Neural-network predictions for known or invented materials (not simulated directly):

With ML-DFT-r2SCAN, we obtain for the tetragonal Zr₂MnGa₂ (1 1 0) surface (space group P4/mbm, #127) an E_vac − E_F of 3.9 eV. With ML-DFT-r2SCAN, we obtain for the orthorhombic ScMnPd₂ (1 0 2) surface (space group Pmmm, #47) an E_vac − E_F of 3.9 eV.